Compound, Space group, Method, Permittivity at 633 nm (ε1)
MgZrSb₂P₄, P4₂/mmc, ML-r²SCAN, 3
Nb₂Pd₈Al, Immm, ML-r²SCAN, 10
YSc₃Cu₄Ag₂Pd₅, P1, ML-r²SCAN, -1
Y₄SnSe₂S, Imma, ML-r2SCAN+rVV10, 3
La₂Rh₄PdAs₃, P4̄m2, ML-r²SCAN, 2
Mg3Al8Ga, R3m, ML-r²SCAN, -43
Rh2InGa3, P-4m2, ML-r²SCAN, -3
La₃PdIn₃Sn₂, P6̄2m, ML-r²SCAN, 2